Estimated by a model fitted to DFT

ML-r²SCAN gives diffusion of interstitial Ni in tetragonal HfSiO4 (space group I41/amd) (zircon-type, charge state +1) a migration barrier of 0.35 eV.

surrogate r²SCAN gives diffusion of interstitial Cd in cubic Y2O3 (space group Ia-3) (bixbyite, charge state +2) a migration barrier of 0.94 eV.